ML estimates for materials that may not exist

ML-r²SCAN+rVV10 predicts that CuPd(110) bonded to Ti₂N(110) (anti-rutile type) (remark: this method failed a lab check) has an interface separation energy of 3.74 J m-2.
ML-r²SCAN+rVV10 gives Ir(001) bonded to ZrN(110) (rock salt type) (remark: this method failed a lab check) an interface separation energy of 4.54 J m-2.
ML-r²SCAN+rVV10 gives Ir(111) bonded to NaTaO₃(010) (orthorhombic perovskite type) (remark: this method failed a lab check) an interface separation energy of 0.68 J m-2.
ML-r²SCAN+rVV10 gives RuAl(110) on Ti-ended Ti3SiC2(0001) (312 MAX structure) (remark: this method failed a lab check) an interface separation energy of 4.98 J m-2.
ML-r²SCAN+rVV10 gives Cu₃Au(111) bonded to MoO₂(010) (tugarinovite type) (remark: this method failed a lab check) an interface separation energy of 0.93 J m-2.
ML-r²SCAN+rVV10 predicts that Pt₃Sn(111) bonded to RuO₂(100) (rutile type) (remark: this method failed a lab check) has an interface separation energy of 1.60 J m-2.
ML-r²SCAN+rVV10 predicts that Nb(110) bonded to LaInO₃(100) (orthorhombic perovskite type) (remark: this method failed a lab check) has an interface separation energy of 3.06 J m-2.
ML-r²SCAN+rVV10 predicts that Cu(001) on Sr-ended SrZrO3(101) (orthorhombic perovskite structure) (remark: this method failed a lab check) has an interface separation energy of 1.07 J m-2.
ML-r²SCAN+rVV10 gives Ce(001) on YOF(0001) (rhombohedral oxyfluoride structure) (remark: this method failed a lab check) an interface separation energy of 0.61 J m-2.
ML-r²SCAN+rVV10 predicts that Ir(111) bonded to Ti-terminated Ti₂SC(0001) (211 MAX type) (remark: this method failed a lab check) has an interface separation energy of 6.02 J m-2.
ML-r²SCAN+rVV10 predicts that Ti(0001) bonded to YSi(111) (CrB type) (remark: this method failed a lab check) has an interface separation energy of 3.18 J m-2.
ML-r²SCAN+rVV10 predicts that Ba(110) on N-ended Ti3AlN(111) (antiperovskite structure) (remark: this method failed a lab check) has an interface separation energy of 1.85 J m-2.